A fitted model's guesses for real and hypothetical materials

When orthorhombic CaTi2O4(001) deposited on Th3P4-type Th3Sb4(110) is calculated with ML-r2SCAN+rVV10 (remark: this method failed a lab check), the W_sep is 1.5 J m⁻².

When Zr12Sn3MoO32 in I-43m is calculated with ML-HSE06, the estimated band gap Eg is 3.3 eV.